{"formula": "film of orthorhombic PtSi(100) on trigonal Ge2Sb2Te5(0001)", "xc": "ML-r²SCAN+rVV10 with HSE06 band edges", "remark": "this method failed a lab check", "n-type Schottky barrier height [eV]": 0.08}
{"formula": "junction between ZnCdS (Zn fraction 0.5625) and In0.375Al0.125Ga0.5As, coherently strained to (110)-oriented Ge", "xc": "ML-HSE06 + SOC", "remark": "this method failed a lab check", "hole barrier from Zn0.5625Cd0.4375S into In0.375Al0.125Ga0.5As [eV]": -1.64}
{"formula": "Tl2Cu15B16AuS35 (10-1)", "sg": "P21/m", "xc": "ML-DFT (r2SCAN)", "E_vac − E_VBM [eV]": 4.92}
{"formula": "a-ZrHfTiLaOx (Zr:Hf:Ti:La = 39:24:23:14)", "xc": "ML-r²SCAN+rVV10", "remark": "a learned potential made the glass", "Young's modulus [GPa]": 126}
{"formula": "melt-quenched amorphous B0.57Si0.39Al0.04O1.695", "xc": "ML-DFT (r2SCAN)", "remark": "a learned potential made the glass", "ε(0)": 3.64}
{"formula": "BaPdAs", "sg": "P-6m2", "xc": "ML-r²SCAN+rVV10, from the Fermi surface", "average unscreened plasma frequency [eV]": 4.41}
{"formula": "Cu3(OH)2F4", "sg": "P21/c", "xc": "ML-DFT (r2SCAN)", "high-frequency dielectric constant ε∞ (r2SCAN)": 3.17}
{"formula": "Ga2Sn2O7", "sg": "C2/c", "xc": "ML-hybrid DFT (HSE06)", "remark": "without LO-TO splitting", "highest-frequency Γ mode without LO–TO splitting [1/cm]": 868}